Surrogate-model predictions for materials that may not exist (not calculations):

[ML-DFT (r2SCAN)] PbMo/amorphous HfO2 (remark: a learned potential made the glass): unrelaxed work of separation = 0.32 J/m2
[ML-DFT (r2SCAN)] Si5O(VO4)6 (#148): CBM effective mass = 9.3 m0